Estimated by a model fitted to DFT

| formula | space group | system | method | remark | result |
|---|---|---|---|---|---|
| GaSb | F-43m | migration of the Nb_{Ga}–V_{Ga} pair, zinc-blende, charge state -1 | ML-predicted hybrid DFT (HSE06) | - | migration barrier 1.92 eV |
| α-quartz SiO2 | - | substitutional magnesium impurity at the silicon site next to a carbon interstitial defect | surrogate hybrid DFT (HSE06) | shallow levels aren't counted | transition level below conduction band (+1/0) 4.77 eV |
| zinc-blende BAs | - | substitutional gallium impurity at the boron site next to a substitutional silicon impurity at the boron site | surrogate hybrid DFT (HSE06) | - | binding energy (positive if they attract) (Fermi level at the valence band's top) -0.04 eV |
| polar orthorhombic HfO2 | Pca21 | substitutional iodine impurity at the oxygen site next to a cobalt interstitial defect | ML-hybrid DFT (HSE06) | shallow levels aren't counted | transition level above valence band (+4/+3) 1.49 eV |
| 4H-SiC | P63mc | Au on C's site next to interstitial H | ML-estimated hybrid DFT (HSE06) | - | binding energy (positive if they attract) (Fermi level at the valence band's top) 0.46 eV |
| InGaZnO4 | P2/m | substitutional cadmium impurity at the gallium site next to a substitutional niobium impurity at the gallium site, compositionally ordered alloy | ML-estimated hybrid DFT (HSE06) | shallow levels aren't counted | transition level above valence band (+2/+1) 0.02 eV |
| MgO | Fm-3m | substitutional phosphorus impurity at the oxygen site next to a chromium interstitial defect | ML-estimated hybrid DFT (HSE06) | - | binding energy (positive if they attract) (P_O(-1) + Cr_i(+1) → P_O–Cr_i(0)) 1.24 eV |
| θ-Al2O3 | - | substitutional cadmium impurity at the aluminum site next to a substitutional fluorine impurity at the oxygen site | surrogate hybrid DFT (HSE06) | - | binding energy (positive if they attract) (Cd_Al(0) + F_O(+1) → Cd_Al–F_O(+1)) 0.49 eV |